Estimates for ideal, clean interfaces

According to ML-r2SCAN+rVV10, a film of V(110) on BaO-terminated BaSnO3(001) (cubic perovskite type) (remark: this method failed a lab check: a work of adhesion's change between two substrates) has a work of separation W_sep of 1.48 J/m^2. According to ML-r2SCAN+rVV10, a tetragonal TaAs(001)/tetragonal Pd4S(001) stack has a work of separation W_sep of 4.41 J/m^2. According to ML-r2SCAN+rVV10, Pm-3m MgAu(110) on Pm-3m RuAl(111) has a work of separation W_sep of 2.97 J/m^2. According to ML-r2SCAN+rVV10, a cubic Mo3Ge(111)/wurtz-stannite Cu2ZnSiS4(010) stack (remark: this method failed a lab check: work of separation) has a work of separation W_sep of 2.14 J/m^2. According to ML-r2SCAN+rVV10, an orthorhombic Ca2Ge(011)/cubic BaZrO3(110) stack has a work of separation W_sep of 0.98 J/m^2. At the ML-r2SCAN+rVV10 level, a CrB-type NiB(110)/hexagonal SrAgP(10-10) stack (remark: this method failed a lab check: work of separation) shows a work of separation W_sep of 1.58 J/m^2. According to ML-r2SCAN+rVV10, a hexagonal Cd(10-10)/fcc Pt(111) stack has a work of separation W_sep of 2.95 J/m^2. At the ML-r2SCAN+rVV10 level, an α-BaCu2S2(100)/rhombohedral InSe(0001) stack shows a work of separation W_sep of 0.54 J/m^2. At the ML-r2SCAN+rVV10 level, a tetragonal Ba4As2O(001)/SiO2(100) (I-42d) stack shows a work of separation W_sep of 1.24 J/m^2. According to ML-r2SCAN+rVV10, a rock-salt TbTe(100)/trigonal Tm2O2S(0001) stack (remark: this method failed a lab check: work of separation) has a work of separation W_sep of 1.1 J/m^2. According to ML-r2SCAN+rVV10, a fcc Ni(111)/tetragonal Pr2O2Te(101) stack (remark: this method failed a lab check: work of separation) has a work of separation W_sep of 1.27 J/m^2. At the ML-r2SCAN+rVV10 level, an orthorhombic RuSb2(110)/rhombohedral LaCuO2(01-12) stack shows a work of separation W_sep of 0.59 J/m^2.